Crystal & Space group & Theory & Result \\
\hline
O$_6$Pb$_3$U & R$\bar{3}$ & ML-r2SCAN & Fröhlich electron-phonon coupling parameter for holes 3.14 \\
Ag$_4$Mn$_3$S$_{21}$Sb$_3$Sr$_6$ & P2$_1$/c & ML-r2SCAN & mean sound speed 2.42 km s⁻¹ \\
Cl$_6$Rb$_3$Ti & C2/c & ML-r2SCAN+U+rVV10 shifted to the HSE06 gap & static electronic birefringence 0.0128 \\
Ga$_3$Ni$_2$Zr & P6/mmm & ML-r2SCAN & Q$_{LSP}$ (−ε′/ε″) at 633 nm 0.00 \\